Rough figures, taken from calculations and perturbed at random.

The charge-state transition level (1+/0) referenced to the VBM for the Ta_Zr-V_O complex in m-ZrO2, according to approximate HSE06, is 4.16 eV.
[approximate r²SCAN] The binding energy of the complex ((N_O–Zn_In)^1+ from N_O^2+ + Zn_In^1-, isolated defects minus complex) for the N_O-Zn_In complex in bixbyite In2O3 (Ia-3, cubic) is about 1.84 eV.
The approximate HSE06 result for the E(impurity at interface) − E(impurity in bulk Ge) of substitutional N on Ge or Si sites at the Ge/Si(110) interface (1.59×10¹⁴ cm⁻²) (remark: another sort of site lies lower) is -0.62 eV.
The value we adopt for the approximate HSE06 + SOC segregation energy E_seg from the bulk of Sn substituting for Ge in plane 3 (site 1, 4 Ge neighbors) at the a-Ti0.50Ge0.50/Ge interface, sample 2 is 0.10 eV.
For the B_Si-Hf_Si complex in quartz (SiO2) (P3221, trigonal), the approximate PBE0 binding energy of the complex ((B_Si–Hf_Si)^1- from B_Si^1- + Hf_Si^0, isolated defects minus complex) is about 0.3 eV.
System: C_As at the Al0.5Ga0.5As/GaAs(001) interface (1.56×10¹⁴ cm⁻²); functional: approximate HSE06; solute energy within Al0.5Ga0.5As referenced to that within GaAs: -0.17 eV.
[approximate PBE0] The charge-state transition level (0/2−) referenced to the VBM for the Li_Be-H_i complex in α-BeO is about 6.61 eV.
For a system consisting of B replacing Al or In at the interface of In0.5Al0.5As grown on InP(001) (0.72×10¹⁴ cm⁻²), the approximate r²SCAN energy of segregation to the interface from within In0.5Al0.5As is about -0.36 eV.
Note on a vertical W0.5Mo0.5S2/WSi2N4 heterostructure of monolayers: CBM of the top layer relative to the bottom layer with approximate r2SCAN+rVV10 with HSE06 band edges is -1.13 eV.
In this work, the energy of segregation to the interface from within GaN for Be replacing Al or Ga at the interface of AlN grown on GaN(0001) (2.85×10¹⁴ cm⁻²) at the approximate r²SCAN level is 0.0 eV.
The short answer is that the approximate r2SCAN with HSE06 band edges Schottky barrier to the valence band for IrSi on top of Si(111), with Ti segregated at the interface (remark: this method failed its lab check) is about 0.26 eV.
The table lists the approximate r²SCAN energy of segregation to the interface from within In0.25Ga0.75N for Bi_N at the In0.25Ga0.75N/GaN(0001) interface (0.95×10¹⁴ cm⁻²) as about 0.1 eV.
For the CBM of In0.5Al0.5P relative to In0.5Ga0.5P of the interface of In0.5Al0.5P on In0.5Ga0.5P(001), approximate HSE06 yields 0.32 eV.
